These calculated values have been blurred a little, so none is exact.

For Fm-3m ZrO2(111) with a P42/mnm RuO2(100) overlayer (remark: this method failed a lab check: a barrier's change between two metals on one substrate), we find the approximate r2SCAN+rVV10 with HSE06 band edges φ_Bn to be 2.5 eV.
In the approximate HSE06 description of a Hf–Ge defect pair (HfSi–GeSi) in α-quartz silicon dioxide (P3221), the (0/-) acceptor level below the conduction band is about 1.1 eV.
The approximate r2SCAN+rVV10 ideal work of separation (W_sep) for P41212 SiO2(001) on Pca21 ZrO2(100) is about 3.3 J m⁻².
Result for ZnTe/Zn0.5625Cd0.4375Se0.5Te0.5, coherently strained to (001)-oriented GaSb, approximate HSE06 with spin–orbit coupling level, valence band offset (first layer relative to the second layer): 0.41 eV.
Going by approximate r2SCAN with hybrid band edges, the valence band offset (semiconductor relative to the insulator) for amorphous Hf0.7Ga0.3O1.85 on SiGe3 (remark: a learned potential made the glass; this method failed its lab check) should be about 3.16 eV.
With exchange and correlation described by approximate r2SCAN+rVV10 with HSE06 band edges, the conduction band offset (top layer relative to the bottom layer) for MoTeS on Mo0.75W0.25S2 is about -0.70 eV.
Q: What is the approximate r2SCAN GB segregation free energy for the Rh host with Nb solute at T = 650 K? A: about -0.02 eV.
